# Predictions of a model fitted to DFT for possibly hypothetical materials (not calculations)

Cu(111) on a TiO₂(001) (brookite structure) substrate by ML-r2SCAN+rVV10 with HSE06 band edges -> ΦBn 0.55 eV
a-HfO₂-Sc₂O₃-Ta₂O₅ (molar ratio 85.7:11.4:2.9) by ML-r²SCAN (remark: a learned potential made the glass) -> ε(0) 19.6
ScCdLaS₄ in Imma, La/Sc site exchange, charge: 0 by ML-r²SCAN -> formation energy of a close antisite pair 0.53 eV
CsRb₃Au₆S₅ in P1 by ML-r2SCAN+rVV10 -> static εr 7.7